Surrogate-model predictions

According to surrogate r2SCAN+rVV10, P6222 NbGe2(10-11) on Cmcm ZrSi2(010) has an interfacial work of separation of 3.18 J/m^2.
At the surrogate r2SCAN+rVV10 level, a film of LiTaO$_3$ (11$\bar{2}$0) on FeF$_2$ (001) shows an interfacial work of separation of 1.54 J/m^2.